Values estimated by a neural network for real and hypothetical materials.

amorphous Ta42Si34Y24 oxide by ML-r²SCAN (remark: a learned potential made the glass) -> energy of formation -3.14 eV per atom
Al5TiO9 [P-3], neutral vacancy on the O sublattice, O-rich by ML-r²SCAN -> defect formation enthalpy ΔH_f 6.60 eV
iridium oxide (110) contact to ML MoSi2N4 by ML-r2SCAN+rVV10 -> unrelaxed W_sep 0.51 J/m^2
Pnma YF3(010) on P-3m1 Ge2As2Te5(0001) by ML-r2SCAN+rVV10 with HSE06 band edges -> VBO (film − the substrate) -5.95 eV